Machine-learning estimates, not calculations

According to ML-predicted r²SCAN+rVV10, R-3m MoB2(01-12) on R-3m Pt2Te3(0001) has a work of separation of 1.45 J/m².

At the ML-predicted r²SCAN+rVV10 level, Pnma Co2Si(101) on P42/mnm MgTa2O6(101) (remark: this method failed a lab check: work of separation) shows a work of separation of 1.36 J/m².

At the ML-predicted r²SCAN+rVV10 level, CuPd(110) in contact with LiCl(110) (remark: this method failed a lab check: a work of adhesion's change between two substrates) shows a work of separation of 0.67 J/m².

At the ML-predicted r²SCAN+rVV10 level, P4_2/n Zr3Ge(100) deposited on Pm-3m VIr3(100) shows a work of separation of 5.02 J/m².

According to ML-predicted r²SCAN+rVV10, R-3 In6WO12(11-20) deposited on P-1 CaGe2O5(010) has a work of separation of 0.81 J/m².

According to ML-predicted r²SCAN+rVV10, Fm-3m Pt(110) deposited on Fm-3m MgSe(100) (remark: this method failed a lab check: work of separation) has a work of separation of 1.74 J/m².

At the ML-predicted r²SCAN+rVV10 level, Pbcn V2C(110) deposited on I4/m Nb5Se4(110) shows a work of separation of 2.86 J/m².

At the ML-predicted r²SCAN+rVV10 level, P4/mbm RbAlF4(100) deposited on Fdd2 Ba3P4(010) shows a work of separation of 0.46 J/m².